Estimates, from a fitted model

Columns: ML-estimated band gap [electron-volts]; ML-estimated thermal conductivity [W/(cm K)]; ML-estimated static relative permittivity; ML-estimated bulk modulus [gigapascals]; ML-estimated heat of formation [eV/atom]
C6H2I0.6S0.4Cl3 | 2.22, 0.0224, 4.12, 10.1, 0.00
Ge2Rh9Se12Cl11 | 1.07, 0.0196, 11.1, 54, -0.69
Nd2Tl5As6Se22Bi3 | 0.90, 0.00408, 47.9, 29.3, -0.48
In0.04Sn0.96S | 1.09, 0.0118, 33.7, 32.8, -0.51
HgAl4As4Te | 1.61, 0.0318, 12.5, 67, -0.48
EuAgBiTe3 | 0.61, 0.0058, 29.9, 33.8, -0.76
Cd3Bi(SbO4)3 | 3.08, 0.0218, 18.6, 161, -1.56
Na2Hg0.92Mg0.08SnS4 | 2.44, 0.0111, 10.7, 28.2, -0.81